Surrogate-model predictions

ML-estimated r2SCAN+rVV10 gives C2/m Ni3Sn4(20-1) on P6/mmm HfB2(10-11) a separation work of 2.66 J m⁻².
ML-estimated r2SCAN+rVV10 gives the Pm-3n Mo3Si(111)/I41md NbP(101) interface a separation work of 3.99 J m⁻².
ML-estimated r2SCAN+rVV10 predicts that the Pnma LaLuO3(100)/R-3m RbErO2(0001) interface has a separation work of 0.3 J m⁻².
ML-estimated r2SCAN+rVV10 predicts that the Pm-3m PrHg(110)/I4/m Hf5Te4(110) interface has a separation work of 1.32 J m⁻².
ML-estimated r2SCAN+rVV10 gives P63/mmc V2AlC(0001) on I41md NbP(101) a separation work of 4.56 J m⁻².
ML-estimated r2SCAN+rVV10 predicts that I4/m Hf5Te4(100) on R-3m Y2C(10-14) has a separation work of 0.98 J m⁻².
ML-estimated r2SCAN+rVV10 gives Fm-3m Co2FeAl(111) on Fm-3m Ir(100) a separation work of 5.48 J m⁻².
ML-estimated r2SCAN+rVV10 predicts that the P-3m1 ZrTe2(0001)/P42/mnm MgSb2O6(001) interface (remark: this method failed a lab check: work of separation) has a separation work of 0.4 J m⁻².
ML-estimated r2SCAN+rVV10 gives the P63mc MoN(10-10)/R-3m SrCN2(01-12) interface (remark: this method failed a lab check: work of separation) a separation work of 1.58 J m⁻².
ML-estimated r2SCAN+rVV10 gives the P43212 ZnP2(001)/P-4m2 HgCdTe2(100) [zincblende (110)] interface a separation work of 0.37 J m⁻².
ML-estimated r2SCAN+rVV10 gives Fd-3m YNi2(110) on C2/m TaSb2(10-1) a separation work of 2.41 J m⁻².
ML-estimated r2SCAN+rVV10 gives the Pm-3m MgPd(111)/P63/m PrBr3(10-10) interface (remark: this method failed a lab check: work of separation) a separation work of 0.53 J m⁻².
ML-estimated r2SCAN+rVV10 gives the Im-3m Fe(111)/P6222 NbSi2(0001) interface a separation work of 4.13 J m⁻².
ML-estimated r2SCAN+rVV10 predicts that the Pm-3m LaPd3(110)/R-3m Ba3Nb2O8(0001) interface (remark: this method failed a lab check: work of separation) has a separation work of 1.01 J m⁻².
ML-estimated r2SCAN+rVV10 gives the Im-3m W(100)/P21/c LaTaO4(100) interface (remark: this method failed a lab check: work of separation) a separation work of 1.54 J m⁻².
ML-estimated r2SCAN+rVV10 gives the Pnma FeB(001)/P-3m1 Ta2C(10-10) interface a separation work of 4.65 J m⁻².